# Surrogate-model predictions for real and hypothetical materials (not simulated directly)

When the interface between YIn₃ and AlN(0001) is calculated with ML-r2SCAN with HSE06 band edges (remark: this method failed a lab check), the electron barrier is 2.34 eV.